{"compound": "orthorhombic Ag₅Ga₃In₂S₁₀", "space_group": "Pna2₁", "system": "antisite Ag on the Ga sublattice, at the defect's most favorable μ limit", "method": "ML-r2SCAN with HSE06 band edges", "remark": "further charges may be stable", "ΔEf(q = -1) with the Fermi energy at the VBM [eV]": 1.74}